Q: What does ML-r2SCAN+rVV10 give for Cu2InSiSe4 (I-42m, no. 121)?
A: The permittivity at 633 nm (ε1) is 7.

Q: What does ML-DFT-r2SCAN give for MnCo2Al8 (Cmmm)?
A: The permittivity at 633 nm (ε1) is 7.